These calculated values have been blurred a little, so none is exact.

Question: For YOI/GaSe bilayer (remark: this method failed a lab check: barrier for holes), what is the hole barrier from the lower sheet into the upper in approximate r2SCAN+rVV10 with HSE06 band edges? Answer: about 0.8 eV.
In this work, the hole barrier from the lower sheet into the upper for HfS$_{2}$/PbFI bilayer (remark: this method failed a lab check: barrier for holes) at the approximate r2SCAN+rVV10 with HSE06 band edges level is about 0.08 eV.
The approximate r2SCAN+rVV10 with HSE06 band edges prediction for the hole barrier from the lower sheet into the upper of BN on MoS2 (remark: this method failed a lab check: barrier for holes) is -0.16 eV.
If approximate r2SCAN+rVV10 with HSE06 band edges is used for HfSe$_{2}$/BiClTe bilayer (remark: this method failed a lab check: barrier for holes), the resulting hole barrier from the lower sheet into the upper is about -0.20 eV.
Approximate r2SCAN+rVV10 with HSE06 band edges predicts the hole barrier from the lower sheet into the upper for In2Se3-oct/GeH bilayer (remark: unreliable, as it has next to no gap; this method failed a lab check: barrier for holes) to be 1.1 eV.
System: In2Se3-tet/GaSe bilayer (remark: this method failed a lab check: barrier for holes); functional: approximate r2SCAN+rVV10 with HSE06 band edges; hole barrier from the lower sheet into the upper: about -0.7 eV.
The approximate r2SCAN+rVV10 with HSE06 band edges number for the hole barrier from the lower sheet into the upper of WSi2N4 on HfNCl (remark: this method failed a lab check: barrier for holes) is -2.00 eV.
For a system consisting of MoTeS on MoSi2N4 (remark: this method failed a lab check: barrier for holes), the approximate r2SCAN+rVV10 with HSE06 band edges hole barrier from the lower sheet into the upper is 0.13 eV.
Approximate r2SCAN+rVV10 with HSE06 band edges puts the hole barrier from the lower sheet into the upper for BiOI/MoSi$_{2}$N$_{4}$ bilayer (remark: this method failed a lab check: barrier for holes) at 0.8 eV.
The approximate r2SCAN+rVV10 with HSE06 band edges prediction for the hole barrier from the lower sheet into the upper of WSSe/ZrS$_{2}$ bilayer (remark: this method failed a lab check: barrier for holes) is about -2.03 eV.
Property: hole barrier from the lower sheet into the upper; system: Mo$_{0.25}$W$_{0.75}$Se$_{2}$/SnSe$_{2}$ bilayer (remark: this method failed a lab check: barrier for holes); approximate r2SCAN+rVV10 with HSE06 band edges value: -0.91 eV.
Within the approximate r2SCAN+rVV10 with HSE06 band edges approximation, the hole barrier from the lower sheet into the upper for Sb$_{2}$Te$_{3}$/SnS$_{2}$ bilayer (remark: unreliable, as it has next to no gap; this method failed a lab check: barrier for holes) takes the value -2.13 eV.
The short answer is that the approximate r2SCAN+rVV10 with HSE06 band edges hole barrier from the lower sheet into the upper for MoSSe/PtSSe bilayer (remark: this method failed a lab check: barrier for holes) is -0.69 eV.
With exchange and correlation described by approximate r2SCAN+rVV10 with HSE06 band edges, the hole barrier from the lower sheet into the upper for MoSi2N4 on GaS (remark: this method failed a lab check: barrier for holes) is -0.8 eV.
